ML-r2SCAN+U and HSE06 gives Ca2CoWO6 (P21/c) a high-frequency dielectric constant of 4.43.
ML-r2SCAN gives Be4TeSe2O (P-4m2) an electronic dielectric permittivity εel (r2SCAN meta-GGA) of 5.61.